Estimated by a model fitted to DFT

Within ML-r2SCAN+rVV10, a MoB(001) (I41/amd)/CaI2(0001) (P-3m1) stack (remark: this method failed a lab check: work of separation) is found to have a work of separation of 0.26 J/m2.